hexagonal zirconium monocarbide(21-30) surface (P63/mmc, #194) by ML-r2SCAN -> workfunction 3.19 eV
tetragonal Ag3Rh4(112) surface (I4/mmm, #139) by ML-r2SCAN -> workfunction 4.65 eV
monoclinic W2Ta4C5(40-1) surface (C2/m, #12) by ML-r2SCAN -> workfunction 3.77 eV
orthorhombic Sn2Li6Na(010) surface (Pnnm, #58) by ML-r2SCAN+rVV10 -> workfunction 2.92 eV